Surrogate-model predictions

4H-carborundum (P6$_{3}$mc), S at the C position paired with S at the C position
functional: estimated HSE06
binding energy (positive if they attract) (S_C(+1) + S_C(+1) → S_C–S_C(+2)): 0.28 eV

Si2N2O (Cmc21), F on O's site next to Na on Si's site
functional: surrogate HSE06
binding energy (positive if they attract) (F_O(+1) + Na_Si(-1) → F_O–Na_Si(0)): 2.75 eV

ferroelectric orthorhombic hafnium(IV) oxide, B at the Hf position paired with P at the Hf position
functional: surrogate HSE06
binding energy (positive if they attract) (between neutral defects): 4.35 eV

α-Al2O3 (R-3c), Ga on Al's site next to La on Al's site
functional: surrogate HSE06
binding energy (positive if they attract) (Fermi level at the valence band's top): 0.02 eV

monoclinic ZrO2 (P21/c), In on Zr's site next to Sn on Zr's site
functional: ML-estimated HSE06
binding energy (positive if they attract) (In_Zr(0) + Sn_Zr(0) → In_Zr–Sn_Zr(0)): 0.15 eV

anatase (titanium(IV) oxide), Cl at the O position paired with H in an interstitial position
functional: ML-predicted HSE06
binding energy (positive if they attract) (Cl_O(+1) + H_i(+1) → Cl_O–H_i(+2)): -0.04 eV

wurtzite AlN (P63mc), vacancy of N next to interstitial Mn
functional: ML-HSE06
binding energy (positive if they attract) (v_N(+1) + Mn_i(+2) → v_N–Mn_i(+3)): 0.01 eV

zirconium(IV) silicate (ZrSiO$_{4}$) (I4$_{1}$/amd), Sc at the Zr position paired with an O-site vacancy
functional: ML-predicted HSE06
binding energy (positive if they attract) (between neutral defects): 3.14 eV